# Estimates from a network trained on simulations for materials that may not exist (not simulated directly)

Q: What does ML-r2SCAN+rVV10 with HSE06 band edges give for CuZn(110) on ZrO2(111) (baddeleyite structure)?
A: The electron barrier is 1.32 eV.

Q: What does ML-r2SCAN with hybrid band edges give for a-Tb₂O₃ deposited on InP (remark: a learned potential made the glass; this method failed a lab check; 4f levels left out)?
A: The electron barrier is 2.16 eV.